Machine-learning estimates, not calculations

ML-estimated r2SCAN+rVV10 predicts that the hexagonal YGa<sub>2</sub>(10-11)/orthorhombic ScAlO<sub>3</sub>(100) interface (remark: this method failed a lab check: work of separation) has an interfacial work of separation of 1.4 J/m². ML-estimated r2SCAN+rVV10 predicts that the cubic RuAl(110)/monoclinic ScNbO<sub>4</sub>(110) interface (remark: this method failed a lab check: work of separation) has an interfacial work of separation of 1.3 J/m². ML-estimated r2SCAN+rVV10 predicts that the cubic Nb(110)/hexagonal YSi<sub>2</sub>(11-20) interface has an interfacial work of separation of 3.1 J/m². ML-estimated r2SCAN+rVV10 predicts that P63mc Ru7B3(11-20) on F-43m Li2AgSb(110) (remark: this method failed a lab check: work of separation) has an interfacial work of separation of 2.7 J/m².